All values below are estimates from a machine-learned model of what the named method would give, not calculations or measurements. Some random noise has been added.

At the ML-estimated r2SCAN level, the segregation energy (negative when the best interface site is more stable than a site inside the semiconductor) for the Al_i defect at the junction of La5Si3 (relaxed from COD 1531377) and Ge(001) (remark: an idealized interface) is -3.42 eV.
For Lu5Si3 (relaxed from COD 7222809) on Ge(001) with a single Bi atom replacing Ge at the interface (remark: an idealized interface), ML-estimated r2SCAN gives the segregation energy (final minus initial energy as the dopant leaves the semiconductor interior for the best interface site) as about -1.3 eV.
In the ML-estimated r2SCAN description of one S atom in an interstitial position at the junction of HfRh and Si(001) (remark: an idealized interface), the segregation energy (final minus initial energy as the dopant leaves the semiconductor interior for the best interface site) is -2.3 eV.
Method: ML-estimated r2SCAN; property: bulk-to-interface segregation energy; structure: the Au interstitial at the interface of Si(001) with an overlayer of amorphous La0.8Si0.2O1.6 (remark: an idealized interface; a learned potential made the glass); value: about -1.32 eV.
Turning to the PtSi/Ge(110) interface with a single Al atom replacing Ge (remark: an idealized interface), the ML-estimated r2SCAN segregation energy (dopant energy at the best interface site minus that inside the semiconductor) amounts to -1.4 eV.
The best-site segregation energy obtained with ML-estimated r2SCAN for a single Na interstitial placed at the Zr5Ge3-on-Si(001) interface (remark: an idealized interface) is -2.3 eV.
According to ML-estimated r2SCAN, the segregation energy (final minus initial energy as the dopant leaves the semiconductor interior for the best interface site) for interstitial Sc at the interface of Ge(001) with an overlayer of TiPt3 (relaxed from COD 1539263) (remark: an idealized interface) equals about -2.4 eV.
Going by ML-estimated r2SCAN, the interface segregation energy (referenced to the dopant inside the semiconductor, negative if the best interface site attracts it) for one Sc atom in an interstitial position at the junction of Er5Si3 and Ge(001) (remark: an idealized interface) should be about -2.9 eV.
In this work, the interface segregation energy (lowest-energy interface site minus semiconductor bulk site) for B on the Si sublattice sitting between the Rh film and the Si(001) surface (remark: an idealized interface) at the ML-estimated r2SCAN level is -0.9 eV.
ML-estimated r2SCAN predicts the interfacial segregation energy (energy at the preferred interface site, taking the semiconductor interior as zero) for an interstitial Nb atom at the interface that Si(111) forms with ScNi2Ga (remark: an idealized interface) to be -2.4 eV.
As for an interstitial Fe atom at the amorphous Al2Si2O7/Ge(001) interface (remark: an idealized interface; a learned potential made the glass), the minimum segregation energy (interface minus semiconductor interior, at the most favourable site) with ML-estimated r2SCAN comes out at about -1.78 eV.
